Approximate values: calculated results with some random noise added.

Here the CBO (BaSn$_{0.25}$Ge$_{0.75}$O$_3$ relative to BaZr$_{0.5}$Ti$_{0.5}$O$_3$) for BaZr0.5Ti0.5O3/BaSn0.25Ge0.75O3 on BaHf0.5Ti0.5O3(001) (remark: this method failed a lab check: barrier for electrons) is given by approximate dielectric-dependent hybrid + SOC as -2.2 eV.
The short answer is that the approximate HSE06 + SOC CBO (InAs$_{0.1875}$P$_{0.75}$Sb$_{0.0625}$ relative to In$_{0.625}$Al$_{0.375}$As$_{0.875}$Sb$_{0.125}$) for In0.625Al0.375As0.875Sb0.125/InAs0.1875P0.75Sb0.0625 on GaSb(001) is -0.26 eV.
For the In$_{0.4375}$Al$_{0.125}$Ga$_{0.4375}$P/Ge interface (substrate: Ge(110)) (remark: this method failed a lab check: barrier for electrons), the CBO (Ge relative to In$_{0.4375}$Al$_{0.125}$Ga$_{0.4375}$P) expected from approximate HSE06 + SOC is -0.40 eV.
The CBO (GaP$_{0.75}$Sb$_{0.25}$ relative to AlAs) for AlAs/GaP0.75Sb0.25 on GaAs(001), according to approximate HSE06 + SOC, is about 0.13 eV.
Note on the KNbO$_3$/K$_{0.5}$Ag$_{0.5}$NbO$_3$ interface (substrate: SrTiO$_3$(001)) (remark: this method failed a lab check: barrier for electrons): CBO (K$_{0.5}$Ag$_{0.5}$NbO$_3$ relative to KNbO$_3$) with approximate dielectric-dependent hybrid + SOC is about 0.18 eV.
Applied to the InAlAs (12.5% In)/In$_{0.375}$Ga$_{0.625}$As$_{0.25}$P$_{0.75}$ interface (substrate: AlAs(001)), approximate HSE06 + SOC gives the CBO (In$_{0.375}$Ga$_{0.625}$As$_{0.25}$P$_{0.75}$ relative to In$_{0.125}$Al$_{0.875}$As) as about -0.07 eV.
With approximate HSE06 + SOC, the CBO (In$_{0.25}$Al$_{0.375}$Ga$_{0.375}$As relative to GaAs) for the GaAs/In$_{0.25}$Al$_{0.375}$Ga$_{0.375}$As interface (substrate: GaAs(001)) is 0.2 eV.
The value we adopt for the approximate HSE06 + SOC CBO (In$_{0.8125}$Ga$_{0.1875}$As$_{0.0625}$P$_{0.9375}$ relative to In$_{0.9375}$Ga$_{0.0625}$P) of In0.9375Ga0.0625P/In0.8125Ga0.1875As0.0625P0.9375 on InP(001) is 0.2 eV.
Applied to the InGaAs (81.25% In)/In$_{0.375}$Ga$_{0.625}$As$_{0.6875}$Sb$_{0.3125}$ interface (substrate: InP(001)), approximate HSE06 + SOC gives the CBO (In$_{0.375}$Ga$_{0.625}$As$_{0.6875}$Sb$_{0.3125}$ relative to In$_{0.8125}$Ga$_{0.1875}$As) as 0.30 eV.
Turning to the GaAs/ZnMgSe (87.5% Zn) interface (substrate: GaAs(110)) (remark: this method failed a lab check: barrier for electrons), the approximate HSE06 + SOC CBO (Zn$_{0.875}$Mg$_{0.125}$Se relative to GaAs) amounts to 0.22 eV.
For reference, the approximate HSE06 + SOC CBO (Mg$_{0.3125}$Zn$_{0.6875}$O relative to Mg$_{0.125}$Cd$_{0.125}$Zn$_{0.75}$O) for Mg0.125Cd0.125Zn0.75O/Mg0.3125Zn0.6875O on ZnO(0001) is about 0.59 eV.
